Values estimated by a neural network (not simulated directly)

According to ML-r2SCAN, tetragonal Pd<sub>7</sub>GaP<sub>2</sub>Te<sub>2</sub> [I4/mmm, no. 139] has an optical dielectric constant (imaginary part, 633 nm) of 27.1.

At the ML-r2SCAN+rVV10 level, amorphous 56Al<sub>2</sub>O<sub>3</sub>·44Y<sub>2</sub>O<sub>3</sub> (remark: a learned potential made the glass) shows an average bond distance of 2.070 angstrom.

According to ML-r2SCAN, tetragonal lanthanum lutetium palladium arsenide La<sub>2</sub>LuPd<sub>3</sub>As<sub>4</sub> [P-4m2, no. 115] has a C13 of 80 GPa.

At the ML-r2SCAN+U level, RuMn2InO6 [R3] shows an in-plane electron effective mass m*<sub>ab</sub> of 2.76 m_e.

According to ML-r2SCAN, Ba2BGe [P21/m] has a maximum plasma energy ħω_p of 2.65 eV.

According to ML-r2SCAN + spin-orbit coupling, monoclinic sodium lithium platinum oxide Na<sub>3</sub>LiPt<sub>2</sub>O<sub>6</sub> [C2/m, no. 12] has a valence-band spin-splitting coefficient α of 0.0000 eV Å.

At the ML-r2SCAN shifted to the HSE06 gap + spin-orbit coupling level, BiGa(SeS3)3 [Cm] shows a static index of refraction (electronic only) of 2.75.

At the ML-r2SCAN+rVV10 level, triclinic V<sub>22</sub>H<sub>26</sub>Br<sub>2</sub>N<sub>2</sub>O<sub>2</sub> [P-1, no. 2] shows a C44 of 40.3 GPa.

According to ML-r2SCAN, orthorhombic Y<sub>2</sub>Cu<sub>3</sub>Al intermetallic [Fmmm, no. 69] has a reflectance at a wavelength of 450 nm of 41.5 %.

According to ML-r2SCAN, tetragonal Mg<sub>2</sub>ZrSc intermetallic [P4/mmm, no. 123] has an unscreened free-electron (Drude) plasma energy of 3.24 eV.

According to ML-r2SCAN, monoclinic Ni<sub>2</sub>SbS<sub>3</sub> [Pm, no. 6] has a normalized volume derivative of the magnetic moment, (V/M)(dM/dV) of 3.34.

According to ML-r2SCAN+rVV10, lithiophosphate-type Li<sub>3</sub>PO<sub>4</sub>(110) covered by Zn(0001) has an equilibrium interface separation d<sub>eq</sub> of 2.57 angstrom.

At the ML-r2SCAN+rVV10, against HSE06's band edges level, platinum incorporated on the indium sublattice in rhombohedral ZnIn<sub>4</sub>N<sub>4</sub>Se [R3m, no. 160] shows an ionization energy of the deepest defect level, measured from the nearer band edge of 0.241 eV.

According to ML-r2SCAN+rVV10, hexagonal calcium sodium antimonide CaNa<sub>2</sub>Sb<sub>2</sub> [P-6m2, no. 187] has a lowest plasmon energy of 5.7 eV.

According to ML-r2SCAN shifted to the HSE06 gap, rhombohedral Cs<sub>2</sub>Te<sub>3</sub>Mo<sub>2</sub>RuO<sub>14</sub> [R-3m, no. 166] has a refractive index along the c axis at 589 nm of 2.26.

According to ML-r2SCAN, orthorhombic lanthanum magnesium gallium nitride La<sub>4</sub>MgGaN [Cmcm, no. 63] has an optical dielectric constant (imaginary part, 633 nm) of 17.5.

According to ML-r2SCAN+U shifted to the HSE06 gap, Sr2OsMoO6 [P21/c] has an estimated offset of the absorption onset above the band gap of 0.349 eV.

At the ML-r2SCAN level, hexagonal Y<sub>5</sub>AuV<sub>2</sub> intermetallic [P6/mmm, no. 191] shows a shear wave velocity of 2.00 km/s.

According to ML-r2SCAN, monoclinic Y<sub>2</sub>Ir<sub>2</sub>Ge<sub>2</sub>C [C2/m, no. 12] has a Young's modulus (Y) of 166 GPa.

At the ML-r2SCAN level, tetragonal Mg<sub>2</sub>NiPt<sub>3</sub>Ga<sub>4</sub> intermetallic [P-4m2, no. 115] shows a volume of 16.3 Å³/atom.

At the ML-r2SCAN level, CuVCo [C2/m] shows a L* (CIELAB colour) of 81.4.

At the ML-r2SCAN level, rhombohedral As<sub>3</sub>Ni<sub>7</sub>Zn<sub>2</sub> [R-3m, no. 166] shows a reflectance at a wavelength of 633 nm of 56.1 %.

At the ML-r2SCAN level, Y4Nb5 [C2/m] shows a minimum principal-axis bare plasma energy ħω_p,min of 2.16 eV.

At the ML-r2SCAN+rVV10 shifted to the HSE06 gap level, triclinic C<sub>22</sub>H<sub>10</sub>F<sub>4</sub>Te<sub>2</sub> [P-1, no. 2] shows a photovoltaic efficiency limit of a 0.5 μm film from direct optical transitions of 16.0 %.